Machine-learning estimates, not calculations

ML-estimated r2SCAN+rVV10 predicts that the tetragonal BaTiO3(100)/orthorhombic SrZrO3(101) interface has a work of separation of 3 J/m2.
ML-estimated r2SCAN+rVV10 gives P63mc InN(0001)A on P4/ncc Sr3SiO5(101) a work of separation of 1.9 J/m2.
ML-estimated r2SCAN+rVV10 predicts that the tetragonal Sr2ZnN2(110)/tetragonal Sr3Ti2O7(001) interface has a work of separation of 0.7 J/m2.
ML-estimated r2SCAN+rVV10 predicts that the trigonal ZrSe2(0001)/rhombohedral RbLaSe2(10-14) interface has a work of separation of 0.4 J/m2.